# Predictions of a model fitted to DFT

## two-layer HfS2 slab
ML-r²SCAN+rVV10 results
remark: this method failed a lab check
separation work: 0.273 J/m^2

## two-layer SrBr2O4 slab
ML-r²SCAN+rVV10 results
remark: this method failed a lab check
separation work: 0.370 J/m^2

## two-layer FePtTe4 slab
ML-r²SCAN+rVV10 results
remark: this method failed a lab check
separation work: 0.486 J/m^2

## two-layer Ti2PTe2 slab
ML-r²SCAN+rVV10 results
remark: this method failed a lab check
separation work: 0.371 J/m^2